Provenance: each value below was estimated by a machine-learned model emulating the named method, and none was calculated or measured. Some random noise has been added.

For an interface between C49-TiSi2 (C49) and Ge(111) containing substitutional C on the Ge site (remark: an idealized interface), the surrogate r2SCAN interfacial segregation energy (energy at the preferred interface site, taking the semiconductor interior as zero) is about -0.8 eV.
The predicted interface segregation energy (referenced to the dopant inside the semiconductor, negative if the best interface site attracts it) for a single Be atom replacing Ge located at the Ge(001)/ErSi (CrB type) boundary (remark: an idealized interface), using surrogate r2SCAN, is -1.20 eV.
If you need the dopant segregation energy (positive if the dopant prefers the semiconductor interior to every interface site) for a substitutional Se atom at the junction of ZrIr3 and Si(111) (remark: an idealized interface), surrogate r2SCAN gives about -2.0 eV.
The surrogate r2SCAN data give the segregation energy (minimum dopant energy over interface sites minus its energy within the semiconductor) for an interstitial C atom where IrGe meets Si(111) (remark: an idealized interface) as about -1.7 eV.
Within the surrogate r2SCAN approximation, the bulk-to-interface transfer energy (dopant energy at the best interface site minus that in the semiconductor) for an interstitial Ni atom at the interface of TaGe2 on Si(001) (remark: an idealized interface) takes the value -1.6 eV.
What does surrogate r2SCAN give for the segregation energy (final minus initial energy as the dopant leaves the semiconductor interior for the best interface site) of a single Mn interstitial at the interface of Si(111) with an overlayer of CrGe (remark: an idealized interface)? -1.58 eV.
In the surrogate r2SCAN description of an interface between Ti2Pd3 and SiGe(110) containing the Bi_Si substitutional defect (remark: an idealized interface), the solute segregation energy (energy with the dopant at its preferred interface site less that with it in the semiconductor) is about -1.5 eV.
The surrogate r2SCAN data give the bulk-to-interface transfer energy (dopant energy at the best interface site minus that in the semiconductor) for Ru at an interstitial site at an interface site in the ErSi/Ge(110) stack (remark: an idealized interface) as -3.1 eV.
The entry for YC2 (relaxed from COD 1532420) on Ge(111) with one Te atom in place of a host Ge atom at the interface (remark: an idealized interface) records the surrogate r2SCAN interfacial dopant segregation energy as -2.6 eV.
Here the best-site segregation energy for Bi on the Si sublattice at the interface between IrSi and Si(110) (remark: an idealized interface) is given by surrogate r2SCAN as -0.5 eV.
If surrogate r2SCAN is used for the Pd (fcc)/Si(001) interface with the B-on-Si substitution (remark: an idealized interface), the resulting bulk-to-interface transfer energy (dopant energy at the best interface site minus that in the semiconductor) is -1.02 eV.
Turning to a substitutional Be atom at the junction of CaGe (CrB type) and Ge(110) (remark: an idealized interface), the surrogate r2SCAN segregation energy (final minus initial energy as the dopant leaves the semiconductor interior for the best interface site) amounts to -0.28 eV.
As for an interstitial Zn atom placed at the Bi-on-Si(111) interface (remark: an idealized interface), the segregation energy (energy change on moving the dopant from inside the semiconductor to its most stable interface site) with surrogate r2SCAN comes out at about -2.0 eV.
If you need the bulk-to-interface transfer energy (dopant energy at the best interface site minus that in the semiconductor) for the F_i defect at the Si(111) face beneath a layer of Zr2Si (relaxed from COD 2310931) (remark: an idealized interface), surrogate r2SCAN gives -2.3 eV.
If you need the segregation energy (minimum dopant energy over interface sites minus its energy within the semiconductor) for substitutional Sn where HfNi2Si2 meets Si(001) (remark: an idealized interface), surrogate r2SCAN gives -0.01 eV.
Method: surrogate r2SCAN; property: segregation energy; structure: H at an interstitial site at the boundary between Si(111) and a film of VIr (remark: an idealized interface); value: about -1.58 eV.
